# Values estimated by a neural network for real and hypothetical materials

ML-r²SCAN gives V_Cu^× in monoclinic Ca2CuMo (space group #11) (Cu-rich) an energy of formation of 0.86 eV.

ML-HSE gives C on As's site in LiBaAs (space group P-6m2) (remark: further charges may be stable) a charge-state transition level (0/−1) referenced to the VBM of 0.93 eV.

ML-r²SCAN gives VRh3 on GaN(000-1) a specific interfacial energy of 1.55 J/m2.

ML-r²SCAN gives cubic AlFe4Mn (space group #216) a plasma energy of 4.61 eV.

ML-HSE predicts that rhombohedral AgRbS4Y2 (space group #166) has an estimated energy gap of 2.84 eV.

ML-r²SCAN gives triclinic Cs2Ge5Se7Y6 (space group #1) (remark: without LO-TO splitting) a highest Γ-point phonon frequency of 253 1/cm.

ML-HSE gives Ge_Ag in trigonal Ag2BaGeS4 (space group #152) (remark: further charges may be stable) a charge-state transition level (+1/0) referenced to the VBM of 1.62 eV.

ML-r²SCAN gives MnInCrS4 (space group Imma) a K0 of 80 GPa.

ML-HSE06 with spin–orbit coupling gives the junction between GaAs1−xSbx (x = 0.5) and In0.875Ga0.125As0.5625P0.4375, pseudomorphic on MgS0.375Se0.625(001) (remark: this method failed a lab check) a valence band offset Ev(first layer) − Ev(second layer) of 0.52 eV.

ML-r²SCAN gives a-SiO2/(Nd,Ti)Ox/a-HfO2 (Nd:Ti = 75:25 in the interlayer) (remark: a learned potential made the glass; this method failed a lab check; the HfO2 is largely crystalline) a threshold-voltage change (ΔVTH) of -0.431 V.

ML-r2SCAN+U+rVV10 predicts that BaCo4Cu2Si2O13 (space group P2/c) has a K0 of 128 GPa.

ML-r²SCAN predicts that the (01-15) surface of Mg3Al3N5 (space group R-3m) has an ionization potential (IP) of 3.79 eV.

ML-HSE06 with spin–orbit coupling gives the junction between Si0.53125Ge0.4375Sn0.03125 and Si, pseudomorphic on Ge(110) (remark: this method failed a lab check) a conduction band offset Ec(second layer) − Ec(first layer) of -0.30 eV.

ML-HSE predicts that CuSn4GaS8 (space group R-3) has an estimated energy gap of 0.00 eV.

ML-r2SCAN+U predicts that monoclinic Ca2Nb2NiO8 (space group #15) has a hole eff. mass of 4.3 m0.

ML-r²SCAN predicts that trigonal AsMo2Nd2O21Re2V (space group #143) has a static dielectric constant ε0 of 9.2.

ML-r²SCAN predicts that tetragonal CoGeHLa (space group #129) has an estimated energy gap of 0.00 eV.

ML-r2SCAN with HSE06 band edges predicts that Fe on O's site in Sc9Fe3O14 (space group R3m) (remark: further charges may be stable) has a charge-state transition level (0/−1) referenced to the VBM of 0.85 eV.

ML-r2SCAN on a learned potential's paths gives Ru migration by the vacancy mechanism in LaRu3 (space group P-6m2) (path: the easiest) an Em of 1.43 eV.

ML-r2SCAN+D3 predicts that amorphous Ga7Ge11Si35S47 (at.%) (remark: a learned potential made the glass) has an estimated Eg (without band tails) of 1.87 eV.

ML-r²SCAN gives a (010) slab of orthorhombic IrO4V (space group #65) a γ_surf of 0.95 J/m2.

ML-r²SCAN gives a (102) slab of tetragonal Ag9Al7Ga2S18 (space group #82) a γ_surf of 0.54 J/m2.

ML-r²SCAN predicts that the (101) surface of Si5S2C2 (space group P21) has an ionization potential (IP) of 5.16 eV.

ML-r²SCAN predicts that amorphous SiO2/HfO2 with an oxide layer of 75% Ga and 25% Be (remark: a learned potential made the glass; this method failed a lab check; the HfO2 is largely crystalline) has a threshold-voltage change (ΔVTH) of 0.131 V.

ML-r2SCAN with HSE06's shift predicts that amorphous Zr63Fe37 oxide (remark: a learned potential made the glass; this method failed a lab check) has an estimated Eg (Tauc) of 4.29 eV.

ML-r²SCAN predicts that monoclinic MgO8P2Sn (space group #12) (remark: without LO-TO splitting) has a highest Γ-point phonon frequency of 1214 1/cm.

an ML model of the study of a defect (r2SCAN, against HSE06's band edges, with one trapped carrier's self-interaction removed) gives N_Sb in tetragonal Ba5O2Sb2 (space group #123) (remark: further charges may be stable) a defect formation energy (DFE) with EF at the center of the band gap, under defect-favoring growth conditions of 1.84 eV.

ML-r²SCAN gives a neutral Ba vacancy in Ba2YNbO6 (space group Fm-3m) (Ba-rich) an energy of formation of 9.36 eV.

ML-r²SCAN predicts that InGeAs (space group Imm2) has an optical dielectric constant of 15.4.

ML-r²SCAN gives a (100) slab of orthorhombic AgK2NO4 (space group #29) an ionization potential (IP) of 4.01 eV.

ML-PBE0 gives monoclinic TiH12C9O6 (space group #14) a static dielectric constant ε0 of 4.75.

ML-r2SCAN+rVV10 predicts that P212121 BaSiO3(001) on Ia-3 Ga2O3(110) (remark: this method failed a lab check) has an ideal work of separation (W_sep) of 1.30 J/m2.